Machine-learning estimates for known or invented materials (not simulated directly):

Task: estimate the ML-r²SCAN+rVV10 result for Pt3Sn(111) on Li2CO3(001) (zabuyelite structure) (remark: this method failed a lab check).
Answer: work of separation W_sep 0.48 J/m²